Estimated by a model fitted to DFT

Within estimated HSE06, the complex formed by I on the O site and Ag on the In site in bixbyite indium(III) oxide (space group Ia-3, No. 206) (remark: shallow levels aren't counted) is found to have a (4+/3+) thermodynamic transition level above the valence band edge of 0.25 eV.
The complex formed by Cu on the Hf site and Ba on the Hf site in monoclinic hafnia was studied in ML-HSE06 (remark: shallow levels aren't counted), where its (3-/4-) thermodynamic transition level above the valence band edge equals 2.9 eV.
Within ML-predicted HSE06, the complex formed by Ga on the C site and Be on the Si site in 4H-silicon carbide (remark: shallow levels aren't counted) is found to have a (2+/+) thermodynamic transition level above the valence band edge of 0 eV.
The complex formed by Si on the Al site and Sc on the Al site in theta-aluminum oxide (space group C2/m, No. 12) was studied in estimated HSE06 (remark: shallow levels aren't counted), where its (+/-) thermodynamic transition level above the valence band edge equals 5.91 eV.
Within ML-HSE06, the complex formed by interstitial F and Li on the Zn site in wurtzite zinc oxide (remark: shallow levels aren't counted) is found to have a (-/2-) thermodynamic transition level above the valence band edge of 1.53 eV.
Within ML-estimated HSE06, the complex formed by interstitial Li and Cu on the Zr site in monoclinic zirconium dioxide (space group P21/c, No. 14) (remark: shallow levels aren't counted) is found to have a (2+/+) thermodynamic transition level above the valence band edge of 0.24 eV.
The complex formed by interstitial K and N on the As site in zincblende gallium arsenide (space group F-43m, No. 216) was studied in ML-predicted HSE06 (remark: shallow levels aren't counted), where its (+/-) thermodynamic transition level above the valence band edge equals 1.25 eV.
The complex formed by interstitial C and a substitutional Ag dopant in silicon-I was studied in surrogate HSE06 (remark: shallow levels aren't counted), where its (0/-) thermodynamic transition level above the valence band edge equals 0.63 eV.